compound  theory  remark  work of separation [J m-2]
Mg(0001)/YTaO4(010) (M′-fergusonite type)  ML-r²SCAN+rVV10  this method failed a lab check  0.6
Mo(110)/WSi2(110) (molybdenum disilicide type)  ML-r²SCAN+rVV10  this method failed a lab check  5.0
K(110)/ZrSi2(111) (C49 type)  ML-r²SCAN+rVV10  this method failed a lab check  0.9
Ru(0001) on KTaO3(110) (cubic perovskite structure)  ML-r²SCAN+rVV10  this method failed a lab check  1.2
CuZn(110)/Ti2N(110) (anti-rutile type)  ML-r²SCAN+rVV10  this method failed a lab check  3.0
Mo(110)/Ta2O5(110) (B-type pentoxide type)  ML-r²SCAN+rVV10  this method failed a lab check  1.7
Cu(001)/Sr-terminated SrVO3(001) (cubic perovskite type)  ML-r²SCAN+rVV10  this method failed a lab check  1.0
Be(0001) on TiO2(101) (anatase structure)  ML-r²SCAN+rVV10  this method failed a lab check  0.8
Cr(110) on CoSi(001) (FeSi structure)  ML-r²SCAN+rVV10  this method failed a lab check  4.1
Cu(111)/VN(110) (rock salt type)  ML-r²SCAN+rVV10  this method failed a lab check  2.8
Pb(001)/C-terminated MoC(0001) (tungsten carbide type)  ML-r²SCAN+rVV10  this method failed a lab check  2.3
Cr(110)/Al-terminated LiAlO2(101) (γ-LiAlO2 type)  ML-r²SCAN+rVV10  this method failed a lab check  2.1
Mg(0001)/Sc-terminated ScB2(0001) (aluminium diboride type)  ML-r²SCAN+rVV10  this method failed a lab check  1.9
Y(0001)/TiN(110) (rock salt type)  ML-r²SCAN+rVV10  this method failed a lab check  3.5
RuAl(110)/TaN(10−10) (tungsten carbide structure)  ML-r²SCAN+rVV10  this method failed a lab check  2.9
Tl(0001)/ReB2(11−20) (rhenium diboride type)  ML-r²SCAN+rVV10  this method failed a lab check  2.0